formula & space group & theory & average sound velocity [km/s] \\
\hline
YFeO2Se & P2_1/m & ML-DFT (r2SCAN) & 2.99 \\